# Learned estimates of DFT results for real and hypothetical materials (not first-principles results)

HgGa4As4Se (R3m), Cu_Ga by ML-r²SCAN+rVV10 with HSE06 band edges (remark: further charges may be stable) => transition level above valence band (0/-1) 0.07 eV
La3Ag3Te2S4 (P1), Cr on Te's site by ML-r²SCAN+rVV10 with HSE06 band edges (remark: further charges may be stable) => transition level above valence band (0/-1) 0.89 eV
copper zinc silicon sulfide (I-42m), Li_Zn by ML-r²SCAN with HSE06 band edges (remark: further charges may be stable) => transition level above valence band (0/-1) 0.14 eV
CaS (Fm-3m), Au on S's site by ML-HSE06 hybrid DFT (remark: further charges may be stable) => transition level above valence band (0/-1) 2.10 eV
SrIn2Se4 (Fddd), Se_In by ML-r²SCAN+rVV10 with HSE06 band edges (remark: further charges may be stable) => transition level above valence band (0/-1) 1.22 eV
BeSiAsP (I212121), C_As by ML-HSE06 hybrid DFT (remark: further charges may be stable) => transition level above valence band (0/-1) 0.05 eV
NaLu(SO4)2 (I41md), interstitial O by ML-HSE06 hybrid DFT (remark: further charges may be stable) => transition level above valence band (0/-1) 3.35 eV
yttrium(III) selenide (Fddd), Ta_Y by ML-HSE06 hybrid DFT (remark: further charges may be stable) => transition level above valence band (0/-1) 2.24 eV
TlAgCd2Se4 (I-4), N on Se's site by ML-r²SCAN+rVV10 with HSE06 band edges (remark: further charges may be stable) => transition level above valence band (0/-1) 0.12 eV
ordered Ga0.25Al0.75As (P-43m), Mg_Ga by ML-r²SCAN with HSE06 band edges (remark: further charges may be stable) => transition level above valence band (0/-1) 0.07 eV
Sr2Zn2As3 (C2/m), C_As by ML-HSE06 hybrid DFT (remark: further charges may be stable) => transition level above valence band (0/-1) 0.03 eV
Be3CdTe4 (P-43m), Cd_Te by ML-DD-RSH-CAM (remark: further charges may be stable) => transition level above valence band (0/-1) 2.05 eV
Cd2Si2AsP3 (C2), C_Si by ML-HSE06 hybrid DFT (remark: further charges may be stable) => transition level above valence band (0/-1) 1.50 eV
Al4SiO8 (C2/m), Ti_Al by ML-r²SCAN with HSE06 band edges (remark: further charges may be stable) => transition level above valence band (0/-1) 5.99 eV
sodium pyrosilicate (P21/c), v_Si by ML-HSE06 hybrid DFT (remark: further charges may be stable) => transition level above valence band (0/-1) 2.86 eV
silicon disulfide (P21/c), P_S by ML-r²SCAN with HSE06 band edges (remark: further charges may be stable) => transition level above valence band (0/-1) 2.22 eV
MoSeS (P63mc), Ti on Mo's site by ML-r²SCAN+rVV10 with HSE06 band edges (remark: further charges may be stable) => transition level above valence band (0/-1) 0.16 eV
SRO (R-3), Li_Sr by ML-HSE06 hybrid DFT (remark: further charges may be stable) => transition level above valence band (0/-1) 0.44 eV
SrMg2Sb2 (P-3m1), Li_Sr by ML-HSE06 hybrid DFT (remark: further charges may be stable) => transition level above valence band (0/-1) 0.01 eV
PrTm3S6 (P21/m), interstitial S by ML-HSE06 hybrid DFT (remark: further charges may be stable; 4f levels left out) => transition level above valence band (0/-1) 1.68 eV
scandium oxychloride (Pmmn), Mg_Cl by ML-HSE06 hybrid DFT (remark: further charges may be stable) => transition level above valence band (0/-1) 5.14 eV
AgAlO2 (Pna21), Mg on Al's site by ML-r²SCAN with HSE06 band edges (remark: further charges may be stable) => transition level above valence band (0/-1) 1.31 eV
LaGa3N4 (P3m1), Mn on Ga's site by ML-HSE06 hybrid DFT (remark: further charges may be stable) => transition level above valence band (0/-1) 1.17 eV
AgGaSiS4 (I-4), As_S by ML-HSE06 hybrid DFT (remark: further charges may be stable) => transition level above valence band (0/-1) 1.68 eV